Estimates from a network trained on simulations for real and hypothetical materials (not first-principles results)

Q: What does ML-DFT (r2SCAN) give for the amorphous SiO$_{2}$/HfO$_{2}$ interface modified by an oxide layer of 75 at.% Mo and 25 at.% Y on a cation basis (remark: a learned potential made the glass; this method failed a lab check; the HfO2 is largely crystalline)?
A: The threshold-voltage change (ΔV$_{TH}$) is -0.256 V.

Q: What does ML-DFT (r2SCAN) give for amorphous SiO2/HfO2 with an oxide layer of 75% Be and 25% Bi (remark: a learned potential made the glass; this method failed a lab check; the HfO2 is largely crystalline)?
A: The threshold-voltage change (ΔV$_{TH}$) is -0.178 V.

Task: estimate the ML-DFT (r2SCAN) result for the amorphous SiO$_{2}$/HfO$_{2}$ interface modified by an oxide layer of 75 at.% Ta and 25 at.% Ba on a cation basis (remark: a learned potential made the glass; this method failed a lab check; the HfO2 is largely crystalline).
Answer: threshold-voltage change (ΔV$_{TH}$) -0.550 V

Task: estimate the ML-DFT (r2SCAN) result for the amorphous SiO$_{2}$/HfO$_{2}$ interface modified by an oxide layer of 75 at.% Mg and 25 at.% W on a cation basis (remark: a learned potential made the glass; this method failed a lab check; the HfO2 is largely crystalline).
Answer: threshold-voltage change (ΔV$_{TH}$) -0.258 V